SrY2Co2Ge3O12 (space group I41/acd), V_O^×, oxygen-rich environment by ML-r²SCAN+U => E_form 4.42 eV
film of cubic TiRe(110) on cubic LiCl(100) by ML-r²SCAN+rVV10 (remark: this method failed a lab check) => work of separation per unit area 0.61 J/m^2
Lu4FeIr3 (space group I4/mmm), Fe and Ir on each other's sites, charge: 0 by ML-r²SCAN => E_f (close antisite pair) 0.00 eV
L21 ScPt2In by ML-r²SCAN => plasma energy 6.85 eV
glassy Si36.1Y3.1O28.6N32.2 by ML-r²SCAN+rVV10 (remark: a learned potential made the glass) => formation energy -1.93 eV per atom
Sc3AsPo3 (space group Pm-3m), (210) facet by ML-r²SCAN+rVV10 => E_surf 0.60 J/m^2
LaZrO2N (space group Pnma) by ML-r²SCAN => ε_elec from r2SCAN 6.34
C10H8FeN4O2 (space group P-1) by ML-HSE => estimated bandgap energy 3.01 eV
Co15GaB16 (space group Cm), (111) surface by ML-r²SCAN => E_surf 2.07 J/m^2
BiSbTeSe2 (space group R3m) by ML-HSEsol => formation energy from the elements -0.31 eV per atom
SnP2S6 (space group C2) by ML-r²SCAN and r²SCAN+rVV10 => electronic part of the relative permittivity (εel) 6.41
TlAgTiF6 (space group P3) by ML-r²SCAN => formation energy from the elements -2.81 eV per atom
Sr0.5Pb0.5SnO3/Ba0.5Sr0.5HfO3 on Y0.5Bi0.5ScO3(001) by an ML model of a dielectric-dependent hybrid+SOC (remark: this method failed a lab check) => valence band offset ΔEv (positive if lower in the second layer) 0.95 eV
LiGaO2 (space group R-3m), (10-14) surface by ML-r²SCAN => E_vac − E_VBM 6.14 eV
cubic V(110) contact to tetragonal Cu2CdSiTe4(001) by ML-r²SCAN+rVV10 with HSE06 band edges (remark: this method failed a lab check) => n-SBH 0.75 eV
amorphous ZrO2/largely disordered W3La interface by ML-r²SCAN (remark: a learned potential made the glass; this method failed a lab check) => EWF 3.56 eV